Estimated by a model fitted to DFT

ML-hybrid DFT (HSE06) predicts that Na on Hf's site next to Sr on Hf's site in monoclinic HfO2 (P21/c) has an E_bind for Fermi energy at mid-gap (positive means attraction) of -1.05 eV. estimated hybrid DFT (HSE06) gives a Zn_Y-C_O pair in bixbyite Y₂O₃ (remark: shallow levels aren't counted) a (1+/1-) thermodynamic transition level above the valence band edge of 3.69 eV. surrogate hybrid DFT (HSE06) gives a V_Si-Y_Si pair in α-quartz SiO₂ (remark: shallow levels aren't counted) a (1-/2-) thermodynamic transition level below the conduction band edge of 3.31 eV. ML-predicted DFT (r2SCAN) gives migration of the Au_Si–V_Si pair in 4H-SiC (neutral charge state) a migration barrier of 4.06 eV. ML-hybrid DFT (HSE06) predicts that Ge on C's site next to Te on C's site in C (Fd-3m) has an E_bind for (Ge_C-Te_C)× formed from Ge_C× + Te_C× (positive means attraction) of -1.13 eV. ML-estimated hybrid DFT (HSE06) gives Zn on Hf's site next to interstitial Na in HfSiO4 (I41/amd) an E_bind for Fermi energy at mid-gap (positive means attraction) of 1.69 eV. ML-hybrid DFT (HSE06) predicts that Fe on Ge's site next to Hf on Ge's site in alpha-quartz GeO2 (P3121) has an E_bind for neutral defects (positive means attraction) of 0.3 eV. ML-estimated DFT (r2SCAN) gives Re migration by the interstitial mechanism in SiGe (F-43m) (ordered zinc-blende, charge 0) a migration barrier of 1.33 eV.